Estimates for ideal, clean interfaces

ML-predicted r2SCAN+rVV10 gives loellingite FeAs₂(001) on rhombohedral CsICl₂(011̄2) an ideal work of separation of 1.02 J/m². ML-predicted r2SCAN+rVV10 gives R-3c NdAlO3(01-12) on Pnma Sb2S3(100) an ideal work of separation of 0.72 J/m². ML-predicted r2SCAN+rVV10 gives the ZrSi₂(001)/Cu₃Au(111) interface (remark: this method has passed no lab check, and failed one on pairs that react) an ideal work of separation of 2.66 J/m². ML-predicted r2SCAN+rVV10 gives Fm-3m Rh(111) on Amm2 KNbO3(100) (remark: this method failed a lab check: work of separation) an ideal work of separation of 0.52 J/m². ML-predicted r2SCAN+rVV10 gives α-Mg₃Sb₂(011̄1) on monoclinic Y₂SiO₅(111̄) an ideal work of separation of 0.8 J/m². ML-predicted r2SCAN+rVV10 gives orthorhombic CoGe₂(110) on orthorhombic TaNi₃(100) an ideal work of separation of 3.75 J/m². ML-predicted r2SCAN+rVV10 gives the W₂B(101)/Rh(111) interface (remark: this method has passed no lab check, and failed one on pairs that react) an ideal work of separation of 5.51 J/m². ML-predicted r2SCAN+rVV10 predicts that orthorhombic Nb₂B₃(010) on trigonal IrGe₄(0001) has an ideal work of separation of 3.55 J/m². ML-predicted r2SCAN+rVV10 gives cubic LiZn(100) on cubic MgPd(110) an ideal work of separation of 1.9 J/m². ML-predicted r2SCAN+rVV10 gives hexagonal Nb₃S₄(112̄0) on orthorhombic CaBr₂(100) (remark: this method failed a lab check: work of separation) an ideal work of separation of 0.57 J/m². ML-predicted r2SCAN+rVV10 predicts that B2 HoMg(100) on cubic Si(110) (remark: this method failed a lab check: work of separation) has an ideal work of separation of 3.21 J/m². ML-predicted r2SCAN+rVV10 gives Fm-3m TiN(100) on Pm-3m BaNbO3(111) an ideal work of separation of 1.98 J/m². ML-predicted r2SCAN+rVV10 predicts that orthorhombic TiSi(001) on trigonal Sb₂Te(0001) has an ideal work of separation of 1.01 J/m². ML-predicted r2SCAN+rVV10 gives hexagonal Nb₃Se₄(101̄0) on monoclinic Nb₂Se(001) an ideal work of separation of 1.04 J/m². ML-predicted r2SCAN+rVV10 predicts that zircon-type HfSiO₄(110) on rhombohedral BaSiF₆(112̄0) has an ideal work of separation of 0.39 J/m². ML-predicted r2SCAN+rVV10 gives P-3m1 Ta2C(01-11) on P63/mmc Nb2AlC(0001) an ideal work of separation of 5.15 J/m².